triclinic NbCr2CoMoO10 (space group No. 1), (100) slab, from the bulk band edges / ML-r2SCAN+U / ionization energy 6.9 eV
monoclinic Ag2Ga3Al4 (space group No. 12) / ML-DFT-r2SCAN / plasma frequency 8.1 eV
orthorhombic Li4Ti3Al4SnO16 (space group No. 74) / ML-r2SCAN+U / hole mass 2.9 m_e
monoclinic VB26Rh (space group No. 12) / ML-DFT-r2SCAN / plasma frequency 2.0 eV
cubic FePd3 (space group No. 221), neutral vacant palladium site (Va_Pd), Pd-rich conditions / ML-DFT-r2SCAN / defect formation energy 1.5 eV
ZnO(10-10)/NbRh interface / ML-r2SCAN with HSE06 band edges (remark: this method failed a lab check) / electron barrier -0.2 eV
orthorhombic MnCrO4 (space group No. 63), (010) slab, from the bulk band edges / ML-DFT-HSE06 / ionization energy 7.7 eV
rhombohedral RhF3 (space group No. 167), (10-10) slab / ML-DFT-r2SCAN / surface energy 1.2 J/m2
tetragonal Sr2MgH4F2 (space group No. 139) / ML-DFT-r2SCAN / mean electron mass 0.6 m_e
Cu(Se) alloy at 400 K / ML-DFT-r2SCAN / free energy of segregation to grain boundaries -0.9 eV
rhombohedral Ga12O15N2 (space group No. 155) / ML-r2SCAN, quasi-harmonic to first order / mean linear thermal expansion at 300 K by r2SCAN 6 10⁻⁶/K
amorphous Si95Al5 oxynitride with 10% N / ML-DFT-r2SCAN (remark: a learned potential made the glass) / static dielectric constant 4.3